Estimates from a network trained on simulations (not first-principles results):

[ML-DFT-r2SCAN] Ca₇Gd₂₄As₅Rh in No. 12: formation energy from the elements = -0.45 eV per atom
[ML-DFT-r2SCAN] Y₆Al₂Bi in No. 187: shear modulus G = 32.4 GPa
[ML-DFT-r2SCAN] AuPb₂ on a CdZnTe₂(001) substrate: interfacial energy γ = 0.36 J/m²
[ML-r²SCAN+rVV10] monolayer PtS₂/TiS₂: work of adhesion W_adh for rigid separation = 0.26 J/m²
[ML-DFT-r2SCAN] V₆AlSn in No. 187: plasma energy = 1.76 eV
[ML-DFT-PBEsol] CeZr₂N₄ in No. 12: bulk modulus K = 194 GPa
[ML-DFT-r2SCAN] Cu₂SiTe₃ in No. 9, neutral Cu vacancy, Cu-rich: ΔE_f = -0.06 eV
[ML-DFT-HSE06] RuVO₄ in No. 14, (001) face, from the bulk band edges: ionisation energy = 6.31 eV
[ML-DFT-r2SCAN] interface between Zr₃Ta and a-ZrO₂ (remark: a learned potential made the glass): work of adhesion W_ad for rigid separation = 4.17 J/m²
[ML-r²SCAN+rVV10] film of P6̄m2 NbN(101̄1) on Fm3̄m Co₂FeSi(110) (remark: this method failed a lab check): interface separation energy = 3.96 J/m²
[ML-r²SCAN+rVV10 with HSE06 band edges] Ta(110)/rock salt-structured NaF(110): Schottky barrier height for electrons = 1.91 eV
[ML-DFT-r2SCAN] niobium, dilute-limit Ta incorporation: solution energy referenced to the solute's elemental chemical potential = -0.01 eV